A fitted model's guesses for materials that may not exist.

crystal	space group	method	remark	amorphous limit of the lattice thermal conductivity [W m⁻¹ K⁻¹]
MoEr$_{2}$	P$\bar{3}$m1	ML-r2SCAN	probably metallic, and in good metals electrons carry most of the heat	0.462
Mn$_{4}$ZnGa$_{3}$Cu$_{2}$Pd$_{4}$	C2	ML-r2SCAN	probably metallic, and in good metals electrons carry most of the heat	0.829
RbAgC2	P4/mmm	ML-r2SCAN	-	0.463
Mg7Mn5Se12	P3m1	ML-r²SCAN+U	-	0.674
CoCuRu$_{2}$	P4/mmm	ML-r2SCAN	probably metallic, and in good metals electrons carry most of the heat	1.24
Ag2GaInO4	P-3m1	ML-r2SCAN	-	0.94
PrTlCd$_{4}$B$_{2}$O$_{6}$F$_{6}$	P$\bar{1}$	ML-r2SCAN	-	0.773
Ag$_{3}$Bi$_{3}$TiS$_{8}$	R$\bar{3}$m	ML-r2SCAN	-	0.510
HfSnMoCa	P4mm	ML-r2SCAN	probably metallic, and in good metals electrons carry most of the heat	0.577
Pr$_{4}$FeCu$_{4}$S$_{7}$	R$\bar{3}$m	ML-r2SCAN	-	0.721
Sr$_{3}$SiBiP$_{2}$	R3m	ML-r²SCAN+rVV10	probably metallic, and in good metals electrons carry most of the heat	0.509
ThSnPo	I4/mmm	ML-r2SCAN	probably metallic, and in good metals electrons carry most of the heat	0.417
AgGa$_{5}$Te$_{8}$	C2	ML-r²SCAN+rVV10	-	0.398
Sc7Cu2O2	Imm2	ML-r2SCAN	probably metallic, and in good metals electrons carry most of the heat	1.18
YAlSb	P4/nmm	ML-r2SCAN	probably metallic, and in good metals electrons carry most of the heat	0.602
BaMg$_{2}$Sc$_{2}$Pd$_{5}$	Ama2	ML-r2SCAN	probably metallic, and in good metals electrons carry most of the heat	0.557